Estimates, from a fitted model

For each compound: ML-estimated direct gap [eV]; ML-estimated Debye temperature [K]; ML-estimated enthalpy of formation [eV per atom]; ML-estimated mean atomic volume [Å³]
Ag1 Gd1 P2 S6 = 2.68 230 -0.9 21.7
ZnIn2O4 = 3.40 431 -1.9 12.57
SrCe2ZnS5 = 1.85 289 -2.2 23.0
Br14 Nb2 O21 Re6 Sr2 = 2.29 166 -1.6 22.8
Al3 Ir1 Se3 = 1.91 307 -0.9 20.1
Ag2 Cd1 Ge1 Se4 (No. 82) = 1.32 177 -0.36 25.8
Mo1 N3 Na3 = 2.80 389 -0.47 15.25
Ni1 P3 Si3 = 1.30 558 -0.35 16.63
MoRe0.02Se1.98 = 1.43 252 -0.79 20.1
Bi1 O6 Sr2 Ta1 = 3.51 337 -2.8 14.78
Ca1 Cu3 O12 Zr4 = 2.42 570 -2.9 11.24
Ga8Te9S3 = 1.73 212 -0.64 28.9
Ga₁.₂₅Fe₀.₇₅O₃ = 3.16 582 -2.0 10.41
Ag1 Bi1 Cl4 Cs2 F2 = 3.74 166 -1.8 27.8
CsSn₂Br₄.₅Zn₀.₅ = 2.87 126 -1.1 34.8
Er1 Li4 N3 Sr1 = 2.84 486 -0.9 12.56
FeSn4P4 = 0.62 327 -0.21 20.7
Se3 Sr1 Tl1 Y1 (No. 62) = 2.40 198 -1.8 28.9
Ca0.96La0.04Al12O19 = 7.15 895 -3.5 9.13
(CH₃OH₃)₃Bi₂I₉ (No. 194) = 2.34 138 -0.43 19.02
Sn₀.₈₇Sb₀.₁₃S₂ = 2.40 225 -0.46 23.7
Ge0.06Ca0.94Se = 3.76 318 -2.2 25.8
Cu₁.₃₃₅Au₀.₄₄₅Se = 0.79 187 -0.15 18.03
Co1 S4 Zn2 = 1.71 328 -0.71 18.99